Approximate values from a learned model.

Calculations on Fe3Al2Si4(001) (Cmcm) deposited on BaWO4(001) (I41/a) with ML-r²SCAN+rVV10 (remark: this method failed a lab check) yield a work of separation W_sep of 1.38 J m⁻².

With ML-r²SCAN+rVV10, we obtain for P42/nmc Nb4O5(100) on P63/m Si3N4(0001) (remark: this method failed a lab check) a work of separation W_sep of 3.55 J m⁻².

With ML-r²SCAN+rVV10, we obtain for Nb3B2(100) (P4/mbm) deposited on Al(111) (Fm-3m) (remark: this method failed a lab check) a work of separation W_sep of 3.68 J m⁻².

Calculations on Mg2NF(001) (I41/amd) deposited on WSe2(0001) (P63/mmc), fit 2 with ML-r²SCAN+rVV10 (remark: this method failed a lab check) yield a work of separation W_sep of 0.42 J m⁻².

Calculations on Cu2O(111) (Pn-3m) deposited on MoSe2(0001) (P63/mmc), fit 2 with ML-r²SCAN+rVV10 (remark: this method failed a lab check) yield a work of separation W_sep of 0.64 J m⁻².

Calculations on CsCl(110) (Pm-3m) deposited on MgI2(0001) (P-3m1) with ML-r²SCAN+rVV10 (remark: this method failed a lab check) yield a work of separation W_sep of 0.19 J m⁻².

With ML-r²SCAN+rVV10, we obtain for La2O3(110) (Ia-3) deposited on Pt3Te4(0001) (R-3m) (remark: this method failed a lab check) a work of separation W_sep of 0.44 J m⁻².

Calculations on Bi3Se4(0001) (R-3m) deposited on BaMg2P2(10-11) (P-3m1) with ML-r²SCAN+rVV10 (remark: this method failed a lab check) yield a work of separation W_sep of 0.46 J m⁻².

With ML-r²SCAN+rVV10, we obtain for MgCN2(11-20) (R-3m) deposited on Ru(0001) (P63/mmc) (remark: this method failed a lab check) a work of separation W_sep of 1.38 J m⁻².

Calculations on ZnCr2O4(110) (Fd-3m) deposited on CuGaS2(110) (I-42d) with ML-r²SCAN+rVV10 (remark: this method failed a lab check) yield a work of separation W_sep of 1.28 J m⁻².

Calculations on InGaSb2(100) (P-4m2) [zincblende (110)] deposited on Ti2GaN(10-11) (P63/mmc) with ML-r²SCAN+rVV10 (remark: this method failed a lab check) yield a work of separation W_sep of 1.64 J m⁻².

With ML-r²SCAN+rVV10, we obtain for KCl(100) (Fm-3m) deposited on NbRuSb(110) (F-43m) (remark: this method failed a lab check) a work of separation W_sep of 0.52 J m⁻².

Calculations on Ba3P4(010) (Fdd2) deposited on LaSb(100) (Fm-3m) with ML-r²SCAN+rVV10 (remark: this method failed a lab check) yield a work of separation W_sep of 0.63 J m⁻².

With ML-r²SCAN+rVV10, we obtain for I41/amd Mo2N(001) on I4/mmm XeF2(101) (remark: this method failed a lab check) a work of separation W_sep of 3.28 J m⁻².

With ML-r²SCAN+rVV10, we obtain for NdGa2(0001) (P6/mmm) deposited on ZnCO3(10-14) (R-3c) (remark: this method failed a lab check) a work of separation W_sep of 1.66 J m⁻².

With ML-r²SCAN+rVV10, we obtain for ZrRu(100) (Pm-3m) deposited on MnBi(10-10) (P63/mmc), fit 2 (remark: this method failed a lab check) a work of separation W_sep of 2.67 J m⁻².

With ML-r²SCAN+rVV10, we obtain for Zr(10-10) (P63/mmc) deposited on CuI(100) (F-43m), fit 2 (remark: this method failed a lab check) a work of separation W_sep of 2.09 J m⁻².

With ML-r²SCAN+rVV10, we obtain for PtSb(10-10) (P63/mmc) deposited on ZnSe2(100) (Pa-3) (remark: this method failed a lab check) a work of separation W_sep of 0.57 J m⁻².

With ML-r²SCAN+rVV10, we obtain for Fm-3m PbTe(111) on P3121 GaAsO4(0001) (remark: this method failed a lab check) a work of separation W_sep of 0.84 J m⁻².

With ML-r²SCAN+rVV10, we obtain for I-42d SiO2(001) on Fm-3m LiF(100) (remark: this method failed a lab check) a work of separation W_sep of 1.11 J m⁻².

With ML-r²SCAN+rVV10, we obtain for Cs2PtCl6(111) (Fm-3m) deposited on GaAs(111)B (F-43m), fit 2 (remark: this method failed a lab check) a work of separation W_sep of 0.33 J m⁻².

With ML-r²SCAN+rVV10, we obtain for ScPt3(111) (Pm-3m) deposited on Cu(100) (Fm-3m), fit 2 (remark: this method failed a lab check) a work of separation W_sep of 3.60 J m⁻².

Calculations on Pnma SrCO3(001) on Pm-3m RuAl(110), fit 3 with ML-r²SCAN+rVV10 (remark: this method failed a lab check) yield a work of separation W_sep of 0.74 J m⁻².

With ML-r²SCAN+rVV10, we obtain for Nb(100) (Im-3m) deposited on Bi12SiO20(100) (I23) (remark: this method failed a lab check) a work of separation W_sep of 3.52 J m⁻².

Calculations on Pnma NiSi(011) on Fm-3m KCl(100) with ML-r²SCAN+rVV10 (remark: this method failed a lab check) yield a work of separation W_sep of 0.34 J m⁻².

Calculations on Pt6Si5(001) (P21/m) deposited on Na3OCl(110) (Pm-3m) with ML-r²SCAN+rVV10 (remark: this method failed a lab check) yield a work of separation W_sep of 1.55 J m⁻².

Calculations on NbAs(101) (I41md) deposited on CuAl2(110) (I4/mcm), fit 2 with ML-r²SCAN+rVV10 (remark: this method failed a lab check) yield a work of separation W_sep of 2.47 J m⁻².

With ML-r²SCAN+rVV10, we obtain for BaF2(110) (Fm-3m) deposited on NbN(100) (Fm-3m) (remark: this method failed a lab check) a work of separation W_sep of 0.72 J m⁻².

With ML-r²SCAN+rVV10, we obtain for KMgF3(100) (Pm-3m) deposited on RbMnF3(100) (Pm-3m) (remark: this method failed a lab check) a work of separation W_sep of 1.33 J m⁻².

Calculations on VTc(100) (Pm-3m) deposited on Hf(10-10) (P63/mmc) with ML-r²SCAN+rVV10 (remark: this method failed a lab check) yield a work of separation W_sep of 5.23 J m⁻².

With ML-r²SCAN+rVV10, we obtain for GaAs(110) (F-43m) deposited on AlInN2(010) (Pmc21) [wurtzite (10-10)], fit 2 (remark: this method failed a lab check) a work of separation W_sep of 1.47 J m⁻².

With ML-r²SCAN+rVV10, we obtain for Mg(0001) (P63/mmc) deposited on SrTl(111) (Pm-3m) (remark: this method failed a lab check) a work of separation W_sep of 1.21 J m⁻².